Machine-learning estimates, not calculations

Ti₂GaN(0001) [P6₃/mmc] covered by ScS(100) [Fm3̄m] / surrogate r2SCAN+rVV10 / work of interfacial separation: 2.49 J/m²
BiOI(001) [P4/nmm] covered by Pd(110) [Fm3̄m] / surrogate r2SCAN+rVV10 (remark: this method failed a lab check: work of separation) / work of interfacial separation: 0.97 J/m²
MgSb₂O₆(001) [P4₂/mnm] covered by TiRu(100) [Pm3̄m] / surrogate r2SCAN+rVV10 (remark: this method failed a lab check: work of separation) / work of interfacial separation: 5.45 J/m²
LiBr(100) [Fm3̄m] covered by Ni₂Ge(001) [Pnma] / surrogate r2SCAN+rVV10 (remark: this method failed a lab check: work of separation) / work of interfacial separation: 0.85 J/m²
Ba₂ZrO₄(001) [I4/mmm] covered by NdScO₃(101) [Pnma] / surrogate r2SCAN+rVV10 / work of interfacial separation: 1.84 J/m²
RbErS₂(101̄4) [R3̄m] covered by As₂Se₃(010) [P2₁/c] / surrogate r2SCAN+rVV10 / work of interfacial separation: 0.34 J/m²
ScNi₂(111) [Fd3̄m] covered by MoO₂(010) [P2₁/c] / surrogate r2SCAN+rVV10 / work of interfacial separation: 3.24 J/m²
OsAl₂(101) [I4/mmm] covered by ErMg(111) [Pm3̄m] / surrogate r2SCAN+rVV10 (remark: this method failed a lab check: work of separation) / work of interfacial separation: 3.22 J/m²
Ag(110) [Fm3̄m] covered by FeNi₃(110) [Pm3̄m] / surrogate r2SCAN+rVV10 / work of interfacial separation: 2.53 J/m²
Mo₃Te₄(101̄1) [R3̄] covered by CoSn(202̄1) [P6/mmm] / surrogate r2SCAN+rVV10 / work of interfacial separation: 1.15 J/m²
GdGaO₃(001) [Pnma] covered by ZnS(110) [F4̄3m] / surrogate r2SCAN+rVV10 / work of interfacial separation: 1.41 J/m²
Hf₂N₂S(011̄1) [P3̄m1] covered by YSe(100) [Fm3̄m] / surrogate r2SCAN+rVV10 (remark: this method failed a lab check: work of separation) / work of interfacial separation: 0.76 J/m²
Bi₂Te₂Se(0001) [R3̄m] covered by SrTl(111) [Pm3̄m] / surrogate r2SCAN+rVV10 (remark: this method failed a lab check: work of separation) / work of interfacial separation: 0.9 J/m²
TiAl(101)/ReB₂(112̄0) (rhenium diboride structure) / surrogate r2SCAN+rVV10 (remark: this method has passed no lab check, and failed one on pairs that react) / work of separation (WoS): 4.85 J/m²
AgI(110) [F4̄3m] covered by AlGaAs₂(112) [P4̄m2] [zincblende (110)] / surrogate r2SCAN+rVV10 / work of interfacial separation: 0.39 J/m²
NdAlO₃(112̄0) [R3̄c] covered by YAlO₃(001) [Pnma] / surrogate r2SCAN+rVV10 / work of interfacial separation: 3.41 J/m²
Pm-3m ZrIr3(110) on Pm-3m PaIr3(100) / surrogate r2SCAN+rVV10 / work of interfacial separation: 5.2 J/m²
AgScO₂(0001) [R3̄m] covered by Co(0001) [P6₃/mmc] / surrogate r2SCAN+rVV10 (remark: this method failed a lab check: work of separation) / work of interfacial separation: 1.81 J/m²
Pnma Mg2SiO4(100) on Pbam Ca2SnO4(010) / surrogate r2SCAN+rVV10 / work of interfacial separation: 1.93 J/m²
PtSn(101̄0) [P6₃/mmc] covered by NbAu₂(112̄0) [P6/mmm] / surrogate r2SCAN+rVV10 / work of interfacial separation: 2.39 J/m²
P42/mnm MoO2(101) on C2/m TiO(001) / surrogate r2SCAN+rVV10 / work of interfacial separation: 2.82 J/m²
GaN(0001)B [P6₃mc] covered by Co₂Al₉(101) [P2₁/c] / surrogate r2SCAN+rVV10 (remark: this method failed a lab check: work of separation) / work of interfacial separation: 3.05 J/m²
HgIn(112̄0) [R3̄m] covered by Cu(111) [Fm3̄m] / surrogate r2SCAN+rVV10 / work of interfacial separation: 1.95 J/m²
Sr₄As₂O(110) [I4/mmm] covered by ZrPtGe(001) [Pnma] / surrogate r2SCAN+rVV10 (remark: this method failed a lab check: work of separation) / work of interfacial separation: 1.24 J/m²
I4/mmm Rb2CaH4(001) on I4/mmm Sr2ZnN2(001) / surrogate r2SCAN+rVV10 / work of interfacial separation: 0.25 J/m²
MgPSe₃(0001) [R3̄] covered by Nb₂₁S₈(100) [I4/m] / surrogate r2SCAN+rVV10 (remark: this method failed a lab check: work of separation) / work of interfacial separation: 2.12 J/m²
I4/mcm Nb5Ge3(101) on P3121 GeO2(10-10) / surrogate r2SCAN+rVV10 (remark: this method failed a lab check: work of separation) / work of interfacial separation: 3.58 J/m²
Im-3m Li(110) on Immm RbO(001) / surrogate r2SCAN+rVV10 (remark: this method failed a lab check: work of separation) / work of interfacial separation: 0.15 J/m²
BaSnF₆(101̄0) [R3̄] covered by BaAg₅(112̄1) [P6/mmm] / surrogate r2SCAN+rVV10 (remark: this method failed a lab check: work of separation) / work of interfacial separation: 0.57 J/m²
Rh(001)/YF₃(010) (β-YF3 structure) / surrogate r2SCAN+rVV10 (remark: this method failed a lab check: a work of adhesion's change between two substrates) / work of separation (WoS): 0.58 J/m²
Al(100) [Fm3̄m] covered by NiSi₂(111) [Fm3̄m] / surrogate r2SCAN+rVV10 / work of interfacial separation: 1.84 J/m²
P21/m TaSe3(10-2) on R-3m Sb2Te2Se(0001) / surrogate r2SCAN+rVV10 (remark: this method failed a lab check: work of separation) / work of interfacial separation: 0.22 J/m²